{"compound": "SrTi5N6", "space_group": "C2/m", "method": "ML-DFT-r2SCAN", "remark": "probably metallic, and in good metals electrons carry most of the heat", "minimum lattice thermal conductivity [W/(m K)]": 2.28}
{"compound": "BiTeF", "space_group": "P6_3mc", "method": "ML-r²SCAN+rVV10", "longitudinal sound speed [km/s]": 2.68}
{"compound": "BaPt2Si9", "space_group": "C2/c", "method": "ML-DFT-r2SCAN", "hydrostatic bulk modulus [GPa]": 109}
{"compound": "CsMn6Sn6", "space_group": "Cmc2_1", "method": "ML-DFT-r2SCAN", "bulk over shear modulus": 1.32}
{"compound": "MgPtRuNi", "space_group": "P4mm", "method": "ML-DFT-r2SCAN", "states at the Fermi level [per eV per atom]": 0.588}
{"compound": "LaRh6TeSi3", "space_group": "P-6m2", "method": "ML-DFT-r2SCAN", "interband ε2 (1.25 eV)": 25.3}
{"compound": "ordered Mg6Al1.5In0.5Au", "space_group": "C222", "method": "ML-DFT-r2SCAN", "unscreened plasma energy of free electrons [eV]": 4.44}
{"compound": "Cu10H8CoN6O4S2", "space_group": "P-1", "method": "ML-r²SCAN+rVV10", "predicted gap slope with log volume [eV]": 0.16}
{"compound": "Ga20Te8As3P9S4", "space_group": "P-1", "system": "at a temperature of 300 K", "method": "ML-DFT-r2SCAN", "median lifetime (heat carriers) [ps]": 54}
{"compound": "ordered Sr0.75Ca0.25HfO3", "space_group": "Pm", "method": "ML-DFT-r2SCAN", "predicted least direct gap with spin-orbit coupling [eV]": 4.84}
{"compound": "K2BaMgCl6", "space_group": "R-3", "method": "ML-DFT-r2SCAN", "r2SCAN gap without the coupling [eV]": 5.84}
{"compound": "Mn3GaHfS8", "space_group": "R3m", "method": "ML-DFT-r2SCAN", "log moment slope with log volume": 0.44}